Neural-network predictions.

Calculations on tetragonal Ag4Cu2GeIr3S12Sb2 (I-42m, tetragonal) with ML-r²SCAN yield an Im ε_inter at ħω = 1 eV of 4.9.
Calculations on tetragonal AsLiPd5 (P4/mmm, tetragonal) with ML-r²SCAN yield an Im ε_inter at ħω = 1 eV of 28.